Learned estimates of DFT results for materials that may not exist

crystal	space group	theory	remark	top optical phonon [cm-1]
Na2ThBr4Cl2	P42/mnm, #136	ML-r2SCAN+rVV10	without LO-TO splitting	267
CaYAl3O7	P21, #4	ML-r2SCAN meta-GGA	without LO-TO splitting	922
Sb2O3	P21/c	ML-r2SCAN+D4	without LO-TO splitting	730
K3Cr11S18	C2/m, #12	ML-r2SCAN meta-GGA	without LO-TO splitting	386